Compound; Symmetry; System; Method; Energy of formation [eV]
ZrP2Se; Pm; neutral Zr vacancy, Zr-rich; ML-r2SCAN+rVV10; 6.0
YRhTe; Pnma; neutral V(Te), Te-rich; ML-r2SCAN+rVV10; 3.7
Ag8Hf4SbO4(PO4)7; P1; neutral V(O), O-rich; ML-r2SCAN meta-GGA; 2.7
Y3Sc2N4; P-3m1; neutral V(N), N-rich; ML-r2SCAN meta-GGA; 4.5